Output of a DFT surrogate for real and hypothetical materials (not first-principles results).

Task: estimate the ML-r2SCAN meta-GGA result for LaNiGePdPt4 in P-43m.
Answer: bulk modulus 168 GPa

Q: What does ML-r²SCAN+U give for CrSr2F8 in C2/m (remark: without LO-TO splitting)?
A: The top optical phonon is 652 cm⁻¹.

Q: What does ML-r2SCAN meta-GGA give for Fe2Sr6O in I4/mmm?
A: The energy of formation is -0.39 eV per atom.

Q: What does ML-r²SCAN+rVV10 with HSE06 band edges give for hexagonal CdSe(10-10) with a LaYO3(110) overlayer?
A: The valence offset (film less substrate) is -1.15 eV.

Task: estimate the ML-r2SCAN meta-GGA result for Cd3Al4Si3HI in P3m1.
Answer: bulk modulus 46.5 GPa

Q: What does ML-r2SCAN meta-GGA give for a (40-1) slab of Re2SbO6 in C2/c?
A: The work function is 5.01 eV.

Q: What does ML-RPBE give for a (211) slab of Ru2NbTi in Pm-3m?
A: The adsorption energy of CO by RPBE is -1.88 eV.

Task: estimate the ML-r²SCAN+rVV10 result for KLa2Ti6Bi10 in Fmmm.
Answer: energy of formation -0.52 eV per atom

Task: estimate the ML-r²SCAN with HSE06's shift result for glassy Ga0.68Sn0.25Hf0.07O1.66 (remark: a learned potential made the glass; this method failed a lab check).
Answer: estimated Tauc gap 3.08 eV

Q: What does ML-r2SCAN meta-GGA give for Cu3P11 in Cm?
A: The hole mass is 0.48 m_e.

Task: estimate the ML-HSE06 hybrid DFT result for glassy silicon titanium scandium oxynitride (Ti/(Si+Ti+Sc) = 0.18, Sc/(Si+Ti+Sc) = 0.05, N/(N+O) = 0.17) (remark: a learned potential made the glass).
Answer: estimated gap with tail states 3.45 eV

Q: What does ML-r2SCAN meta-GGA give for a (010) slab of RuC2 in Pnnm?
A: The work function is 4.60 eV.